Ni2GaCr3Se8 (R-3m); ML-r2SCAN, quasi-harmonic to first order; α_V/3 at 300 K (r2SCAN) 10.1 ppm/K
Ba2YPuO6 (barium yttrium plutonium oxide) (C2/m); ML-r²SCAN; effective hole mass 9.5 mₑ
BaSc2Si2O8 (P2_1/c); ML-r²SCAN; electron effective mass m* 9.7 mₑ
ScPd on α-Ga2O3(0001); ML-r2SCAN with HSE06 band edges (remark: this method failed a lab check); E_c − E_F at the interface 0.00 eV
Zr (Im-3m), (321) face; ML-r²SCAN; γ_surf 1.64 J m⁻²
iridium in aluminum at 800 K; ML-r²SCAN; grain boundary segregation free energy -0.62 eV
MgGa2HfN4 (magnesium gallium hafnium nitride) (I-42m), Mg_{i} diffusion, ion charge: 2, path: the easiest; ML-HSE06 on a learned potential's paths; E_m 1.28 eV
Sc2Ni2O7 (scandium nickel oxide) (Fd-3m), (100) face; ML-r²SCAN; IP 6.26 eV